Estimated by a model fitted to DFT

monoclinic HfO2 (P2_1/c, #14), complex formed by an interstitial Cr atom and an interstitial H atom by estimated hybrid DFT (HSE06) (remark: shallow levels aren't counted) => (+/0) defect level above the top of the valence band 3.72 eV
alpha-Al2O3 (R-3c, #167), complex formed by La replacing Al and S replacing O by estimated hybrid DFT (HSE06) (remark: shallow levels aren't counted) => (2+/+) defect level above the top of the valence band 2.1 eV
cubic diamond (C), complex formed by Be at a substitutional site and Pd at a substitutional site by surrogate hybrid DFT (HSE06) (remark: shallow levels aren't counted) => (-/2-) defect level above the top of the valence band 4.74 eV
A-La2O3, complex formed by Al replacing La and an interstitial Cu atom by ML-hybrid DFT (HSE06) (remark: shallow levels aren't counted) => (3+/2+) defect level above the top of the valence band 0.6 eV